interface between a-Hf0.8P0.2O1.8N0.2 and GaN
functional: ML-r2SCAN with hybrid band edges
remark: a learned potential made the glass; this method failed a lab check
electron tunneling barrier: 2.2 eV

Gd1 Na1 Ni2 P2(0001) surface in No. 164
functional: ML-RPBE
S adsorption energy (RPBE): -1.2 eV

RbSmS2(11-20)/BaHfN2(001) interface, fit 2
functional: ML-r2SCAN+rVV10
remark: this method failed a lab check
interface separation energy: 0.7 J/m²

Pnma CaTiO3(100) on F-43m GaSb(100)
functional: ML-r2SCAN+rVV10
remark: this method failed a lab check
interface separation energy: 0.7 J/m²

interface between a-Si0.8Ta0.2O1.8N0.2 and 1L-MoTe2
functional: ML-r2SCAN with hybrid band edges
remark: a learned potential made the glass; this method failed a lab check
electron tunneling barrier: 1.4 eV

C6H2O2N4Se9S2 in C2
functional: ML-HSE06+D3
estimated band-gap energy: 2.2 eV

1L-PbI2 on a NiSi2(111) electrode
functional: ML-r2SCAN+rVV10 with HSE06 band edges
remark: this method failed a lab check
n-type barrier height: 0.2 eV

ZrTiVMn2Ni in Cm
functional: ML-DFT (r2SCAN)
estimated band-gap energy: 0.0 eV